Within ML-r2SCAN meta-GGA, Ni68Mo32 glass (at.%) (remark: a learned potential made the glass; the modulus is about 15% above a fully relaxed glass's) is found to have a modulus of elasticity of 153 GPa.

amorphous La38Ge12Se50 was studied in ML-r2SCAN+rVV10 (remark: a learned potential made the glass), where its modulus of elasticity equals 45.3 GPa.

Within ML-r2SCAN+rVV10, amorphous Si0.45Zr0.35Al0.2O0.45N0.96 (remark: a learned potential made the glass) is found to have a modulus of elasticity of 170 GPa.

amorphous ZnO–B2O3 (88.3 mol% ZnO, 11.7 mol% B2O3) was studied in ML-r2SCAN+rVV10 (remark: a learned potential made the glass), where its modulus of elasticity equals 82 GPa.

Within ML-r2SCAN+rVV10, amorphous Al51C49 (at.%, mass density 2.258 g cm⁻³) (remark: a learned potential made the glass) is found to have a modulus of elasticity of 163 GPa.

Within ML-r2SCAN meta-GGA, amorphous Zr60Ir37Pt3 (remark: a learned potential made the glass; the modulus is about 15% above a fully relaxed glass's) is found to have a modulus of elasticity of 97 GPa.

Within ML-r2SCAN+rVV10, amorphous Ag65Ga13Sn12Al10 oxide (remark: a learned potential made the glass) is found to have a modulus of elasticity of 76 GPa.

Within ML-r2SCAN+rVV10, amorphous B61Si30Hf9 oxide (remark: a learned potential made the glass) is found to have a modulus of elasticity of 40.5 GPa.

Within ML-r2SCAN+rVV10, amorphous In2O3–WO3–HfO2 (62.6 mol% In2O3, 27.6 mol% WO3, 9.8 mol% HfO2) (remark: a learned potential made the glass) is found to have a modulus of elasticity of 96 GPa.

amorphous Ge23Sb23Te39Se15 (at.%) was studied in ML-r2SCAN+rVV10 (remark: a learned potential made the glass), where its modulus of elasticity equals 23.5 GPa.

amorphous (WO3)0.439(Ta2O5)0.156(BaO)0.208(TiO2)0.197 was studied in ML-r2SCAN+rVV10 (remark: a learned potential made the glass), where its modulus of elasticity equals 50.4 GPa.

Within ML-r2SCAN+rVV10, amorphous In2O3–WO3 (43.9 mol% In2O3, 56.1 mol% WO3) (remark: a learned potential made the glass) is found to have a modulus of elasticity of 71 GPa.

Within ML-r2SCAN+rVV10, amorphous Ta68Zr23Ba9 oxide (remark: a learned potential made the glass) is found to have a modulus of elasticity of 93 GPa.

amorphous Si52H48 at 1.683 g/cm³ was studied in ML-r2SCAN+rVV10 (remark: a learned potential made the glass), where its modulus of elasticity equals 39.6 GPa.

amorphous (HfO2)0.415(WO3)0.251(ZrO2)0.24(Nb2O5)0.093 was studied in ML-r2SCAN+rVV10 (remark: a learned potential made the glass), where its modulus of elasticity equals 88 GPa.

Within ML-r2SCAN+rVV10, amorphous As26Te11S63 (at.%) (remark: a learned potential made the glass) is found to have a modulus of elasticity of 14.0 GPa.